Machine-learning estimates, not calculations

HfMo2(111) grown on Cr2AlC(0001)
functional: surrogate r²SCAN+rVV10
interfacial work of separation: 5.52 J/m²

P63/mmc Zr(10-10) on R-3m MoB2(10-11)
functional: surrogate r²SCAN+rVV10
interfacial work of separation: 5.06 J/m²

P63/mmc PtSn(10-10) on Fm-3m Ag(100)
functional: surrogate r²SCAN+rVV10
interfacial work of separation: 1.64 J/m²

CoPt(100) grown on BaMg2As2(10-11)
functional: surrogate r²SCAN+rVV10
remark: this method failed a lab check: work of separation
interfacial work of separation: 1.94 J/m²

Ti3B4(001) grown on IrF3(01-12)
functional: surrogate r²SCAN+rVV10
remark: this method failed a lab check: work of separation
interfacial work of separation: 3.38 J/m²

Ga(010) on Ti5Si3(10−10) (Mn5Si3 structure)
functional: surrogate r²SCAN+rVV10
remark: this method has passed no lab check, and failed one on pairs that react
interfacial work of separation: 2.53 J/m²

NiSb2(010) grown on SnSe2(0001)
functional: surrogate r²SCAN+rVV10
remark: this method failed a lab check: work of separation
interfacial work of separation: 0.32 J/m²

CoGa(110) grown on PdAs2(111)
functional: surrogate r²SCAN+rVV10
interfacial work of separation: 2.2 J/m²

PbSe(110) grown on PbF4(001)
functional: surrogate r²SCAN+rVV10
interfacial work of separation: 1.11 J/m²

Pm-3m LuMg(100) on Pm-3m FeCo(110)
functional: surrogate r²SCAN+rVV10
interfacial work of separation: 3.43 J/m²

Bi(0001) bonded to N-terminated antiperovskite-structured Ti3AlN(001)
functional: surrogate r²SCAN+rVV10
remark: this method has passed no lab check, and failed one on pairs that react
interfacial work of separation: 1.45 J/m²

ZnF2(100) grown on Rb2O(100)
functional: surrogate r²SCAN+rVV10
interfacial work of separation: 0.62 J/m²

V8N(110) grown on Ti3AlC(100)
functional: surrogate r²SCAN+rVV10
interfacial work of separation: 4.24 J/m²

HoMg(100) grown on Ga2AsP(001) [zincblende (100)]
functional: surrogate r²SCAN+rVV10
remark: this method failed a lab check: work of separation
interfacial work of separation: 2.87 J/m²

Fd-3m PrPt2(110) on Fddd Sc2Se3(001)
functional: surrogate r²SCAN+rVV10
remark: this method failed a lab check: work of separation
interfacial work of separation: 1.62 J/m²

Al(111) grown on Hf3AlN(010)
functional: surrogate r²SCAN+rVV10
interfacial work of separation: 3.39 J/m²

Cmcm ZrGe2(010) on Fm-3m CaF2(111)
functional: surrogate r²SCAN+rVV10
remark: this method failed a lab check: work of separation
interfacial work of separation: 0.64 J/m²

Nb2AlC(0001) grown on NbFeSb(100)
functional: surrogate r²SCAN+rVV10
remark: this method failed a lab check: work of separation
interfacial work of separation: 3.87 J/m²

Y2C(0001) grown on AuSn(10-11)
functional: surrogate r²SCAN+rVV10
interfacial work of separation: 2.71 J/m²

P6/mmm YbSi2(10-11) on Pm-3n V3Ge(110)
functional: surrogate r²SCAN+rVV10
interfacial work of separation: 3.67 J/m²

Ir(001) on YAlO3(010) (orthorhombic perovskite structure)
functional: surrogate r²SCAN+rVV10
remark: this method failed a lab check: a work of adhesion's change between two substrates
interfacial work of separation: 2.35 J/m²

PrHg(110) grown on MgO(100)
functional: surrogate r²SCAN+rVV10
remark: this method failed a lab check: work of separation
interfacial work of separation: 0.61 J/m²

Ca(001) bonded to FeB-structured TiSi(110)
functional: surrogate r²SCAN+rVV10
remark: this method has passed no lab check, and failed one on pairs that react
interfacial work of separation: 1.82 J/m²

Immm Li2PdO2(001) on Ama2 Sr2GeSe4(010)
functional: surrogate r²SCAN+rVV10
interfacial work of separation: 0.53 J/m²

CsH(110) grown on MgO(100)
functional: surrogate r²SCAN+rVV10
interfacial work of separation: 0.37 J/m²

Fm-3m ThN(111) on Pm-3m ZrRh3(111)
functional: surrogate r²SCAN+rVV10
interfacial work of separation: 4.25 J/m²

Nb3Ge(100) grown on NdAlO3(11-20)
functional: surrogate r²SCAN+rVV10
remark: this method failed a lab check: work of separation
interfacial work of separation: 2.16 J/m²

Pd(111) grown on TiPtGe(110)
functional: surrogate r²SCAN+rVV10
remark: this method failed a lab check: work of separation
interfacial work of separation: 4.12 J/m²

TiSi2(010) (Cmcm) grown on Sr2SnS4(100)
functional: surrogate r²SCAN+rVV10
remark: this method failed a lab check: work of separation
interfacial work of separation: 1.49 J/m²

W2B(001) grown on Ni3Sn4(001)
functional: surrogate r²SCAN+rVV10
interfacial work of separation: 4.08 J/m²

AuZn(110) grown on KAgO(101)
functional: surrogate r²SCAN+rVV10
remark: this method failed a lab check: work of separation
interfacial work of separation: 0.91 J/m²

cubic SrZrO3(110) grown on monoclinic Ga2O3(100)
functional: surrogate r²SCAN+rVV10
interfacial work of separation: 1.12 J/m²